{"compound": "Rb3Zr6AlO14", "space_group": "Cmm2", "method": "ML-DFT-r2SCAN", "conduction-band effective mass [m₀]": 3.1}
{"compound": "K2NiSb2", "space_group": "Cmcm", "method": "ML-r2SCAN+rVV10", "conduction-band effective mass [m₀]": 0.58}
{"compound": "MgAu2HfO4", "space_group": "P2/c", "method": "ML-DFT-r2SCAN", "conduction-band effective mass [m₀]": 0.59}
{"compound": "Li2BaGeSeS3", "space_group": "Cm", "method": "ML-r2SCAN+rVV10, without spin-orbit coupling, over all directions", "conduction-band effective mass [m₀]": 0.49}